Estimates, from a fitted model

Columns: ML-estimated lattice parameter c [nm]; ML-estimated Debye temperature [kelvins]
Cu1 P2 Yb1 (#129): 0.970 295
C6 In4 Ti3 (#160): 2.381 441
Li2 Pb1 S4 Si1 (#121): 0.833 267
In1 Lu1 Nb1 (#189): 0.601 243
Ba1 Fe1 Si1 (#129): 0.917 210
Al2 Ba1 Co2 O7 (#155): 1.662 420
B6 C6 K2 Pt1 (#162): 0.676 515
Ag2AlF6 (P42/mnm): 0.774 272
As1 K1 Sr1 (#129): 0.789 217
C2 Sc1 (#139): 0.4772 523
MnBi0.58Sb1.42Te4 (R-3m): 4.388 165
Al1 Cs3 O1 (#194): 0.959 109
Ge3 Li2 O9 Sn1 (#165): 1.090 489
As7 Ce2 Ir9 Ni3 (#174): 0.4031 260
Be1 Cu2 Mn1 Te4 (#82): 0.968 207
Cs1.02K0.98SnCu3F12 (#148): 1.376 266
Gd0.9Ce0.1AgSe2 (#109): 0.841 196
Co3 Ge1 In1 S1 Se1 (#166): 1.350 338
Fe10 Mn2 Sm1 (#139): 0.608 377
KCuBrO (P4/nmm): 1.053 202
In1 Ni1 S7 Y3 (#173): 0.661 304
F2 Mo1 S2 (#166): 1.107 217
RbB9H5OI5 (P4/nmm): 1.042 166
Hg1 K2 S4 Sn1 (#121): 0.696 185